Calculated results with some random noise added

## baddeleyite-type HfO2, Sr-Ta pair (Sr_{Hf}–Ta_{Hf})
approximate HSE06 results
remark: the host may rearrange around Sr_Hf–Ta_Hf(+2); the host may rearrange around Sr_Hf–Ta_Hf(+1)
(+2/+1) thermodynamic transition level above the valence band edge: 0.98 eV

## sapphire (Al2O3), C-vacancy pair (C_{O}–V_{O})
approximate HSE06 results
remark: the host may rearrange around C_O–v_O(-2); the host may rearrange around C_O–v_O(-3); a lower state of C_O–v_O(-3) may be missing
(-2/-3) thermodynamic transition level above the valence band edge: 8.11 eV